Compound	Space group	Method	Remark	Predicted band-gap energy [eV]
MnAsO3F·2H2O	P-1	ML-hybrid DFT (HSE06)	-	3.94
Si3Sb4	Fd-3m	ML-hybrid DFT (HSE06)	-	0.22
KZnHgCrO4	P2/m	ML-hybrid DFT (HSE06)	-	2.83
La8Zn3FeSiN3	F-43m	ML-hybrid DFT (HSE06)	-	0.00
Co2MnO2F5	P-1	ML-hybrid DFT (HSE06)	-	2.37
Sr3Zn3Ge4O14	P1	ML-hybrid DFT (HSE06)	-	4.54
Sr3YMoO6 (strontium yttrium molybdenum oxide)	R-3c	ML-hybrid DFT (HSE06)	-	2.79
TiPoO4	C2/c	ML-DD-r²SCANH with spin-orbit coupling	-	3.34
Er2ZrSbOsRu2	I4/mmm	ML-hybrid DFT (HSE06)	4f levels left out	0.00
Mn15CrO32 (manganese chromium oxide)	C2/m	ML-hybrid DFT (HSE06)	-	2.49
NaCa2SbI8	P2/m	ML-hybrid DFT (HSE06)	-	2.89
Rb8Zn8TeSe7S4	P2_1	ML-hybrid DFT (HSE06)	-	2.77
C16H18K2Sb4O12V2	P-1	ML-hybrid DFT (HSE06)	-	3.47
Tl3Ce2BiS6 (thallium cerium bismuth sulfide)	C2/m	ML-GW (G0W0@r²SCAN)	-	1.38
TiIBr2	P-1	ML-hybrid DFT (HSE06)	-	2.31
LaBe5V2NiO5	R-3m	ML-hybrid DFT (HSE06)	-	0.04